Approximate values from a learned model (not first-principles results)

Ca<sub>2</sub>AuCu<sub>2</sub> (space group C2/m) was studied in ML-r2SCAN+rVV10, where its ε<sub>2</sub> at 633 nm equals 11.

YAu<sub>11</sub>Ge (space group C2/m) was studied in ML-r2SCAN meta-GGA, where its ε<sub>2</sub> at 633 nm equals 16.

Within ML-r2SCAN meta-GGA, SrBa5In6 (space group Immm) is found to have an ε<sub>2</sub> at 633 nm of 15.

Within ML-r2SCAN meta-GGA, Mg<sub>2</sub>Ni<sub>3</sub>Pd (space group P6<sub>3</sub>/mmc) is found to have an ε<sub>2</sub> at 633 nm of 17.

Zr<sub>3</sub>N (space group P6<sub>3</sub>22) was studied in ML-r2SCAN meta-GGA, where its ε<sub>2</sub> at 633 nm equals 21.

Within ML-r2SCAN meta-GGA, CoPt2Ge4 (space group C2/m) is found to have an ε<sub>2</sub> at 633 nm of 23.

Hf3In3FeCu2Ni3 (space group P4/mmm) was studied in ML-r2SCAN meta-GGA, where its ε<sub>2</sub> at 633 nm equals 17.

La<sub>2</sub>Sn<sub>5</sub>Pb (space group Cmcm) was studied in ML-r2SCAN meta-GGA, where its ε<sub>2</sub> at 633 nm equals 24.

Within ML-r2SCAN meta-GGA, Cr<sub>12</sub>FeGa (space group R-3m) is found to have an ε<sub>2</sub> at 633 nm of 26.

Within ML-r2SCAN meta-GGA, ReMnGe<sub>2</sub> (space group P2<sub>1</sub>/c) is found to have an ε<sub>2</sub> at 633 nm of 21.

Within ML-r2SCAN meta-GGA, Cu6N (space group R-3m) is found to have an ε<sub>2</sub> at 633 nm of 15.

Within ML-r2SCAN+rVV10, Sr4Sn2N5 (space group P2/m) is found to have an ε<sub>2</sub> at 633 nm of 3.

ZnIr<sub>2</sub>Y (space group Cmcm) was studied in ML-r2SCAN meta-GGA, where its ε<sub>2</sub> at 633 nm equals 24.

Within ML-r2SCAN meta-GGA, Al3V4Ga8Mo (space group C2/m) is found to have an ε<sub>2</sub> at 633 nm of 24.

Within ML-r2SCAN meta-GGA, Ag<sub>6</sub>NbF<sub>5</sub> (space group C2/m) is found to have an ε<sub>2</sub> at 633 nm of 6.

Within ML-r2SCAN meta-GGA, BaAuGaAl (space group R3m) is found to have an ε<sub>2</sub> at 633 nm of 10.

Within ML-r2SCAN meta-GGA, Y<sub>3</sub>CaAl<sub>4</sub> (space group P4/mmm) is found to have an ε<sub>2</sub> at 633 nm of 31.

Ba<sub>2</sub>ZnAu<sub>4</sub>In<sub>3</sub> (space group P-4m2) was studied in ML-r2SCAN meta-GGA, where its ε<sub>2</sub> at 633 nm equals 19.

Within ML-r2SCAN meta-GGA, LaPtGa<sub>2</sub>Ag (space group Imm2) is found to have an ε<sub>2</sub> at 633 nm of 15.

Within ML-r2SCAN meta-GGA, Rh8Ni2Pt (space group C2/m) is found to have an ε<sub>2</sub> at 633 nm of 32.

Within ML-r2SCAN meta-GGA, CaAlIr<sub>4</sub> (space group F-43m) is found to have an ε<sub>2</sub> at 633 nm of 40.

Within ML-r2SCAN meta-GGA, Ca<sub>2</sub>Ni<sub>2</sub>Sn (space group Immm) is found to have an ε<sub>2</sub> at 633 nm of 14.

Ca<sub>3</sub>Zn<sub>18</sub>Co<sub>2</sub>Ni<sub>7</sub> (space group Pmmn) was studied in ML-r2SCAN meta-GGA, where its ε<sub>2</sub> at 633 nm equals 18.

Within ML-r2SCAN+rVV10, Nd2Hf3BiN4 (space group P21/m) is found to have an ε<sub>2</sub> at 633 nm of 9.

Ba<sub>3</sub>Ga<sub>5</sub>Fe<sub>16</sub>Co<sub>8</sub> (space group R3m) was studied in ML-r2SCAN meta-GGA, where its ε<sub>2</sub> at 633 nm equals 20.

TaFe<sub>2</sub>Rh (space group P4/mmm) was studied in ML-r2SCAN meta-GGA, where its ε<sub>2</sub> at 633 nm equals 34.

CaGaRuAl (space group P4mm) was studied in ML-r2SCAN meta-GGA, where its ε<sub>2</sub> at 633 nm equals 17.

Within ML-r2SCAN meta-GGA, Pd<sub>4</sub>Al<sub>3</sub>Ge (space group I-4m2) is found to have an ε<sub>2</sub> at 633 nm of 20.

Within ML-r2SCAN meta-GGA, Fe<sub>2</sub>RhPt<sub>3</sub> (space group P4/mmm) is found to have an ε<sub>2</sub> at 633 nm of 33.

Ni2Si3Ga8 (space group Cmmm) was studied in ML-r2SCAN meta-GGA, where its ε<sub>2</sub> at 633 nm equals 35.

Within ML-r2SCAN meta-GGA, YSc<sub>2</sub>Ag<sub>2</sub> (space group P4/mbm) is found to have an ε<sub>2</sub> at 633 nm of 11.

Within ML-r2SCAN meta-GGA, LaAg<sub>6</sub>Fe<sub>2</sub> (space group P4/mmm) is found to have an ε<sub>2</sub> at 633 nm of 16.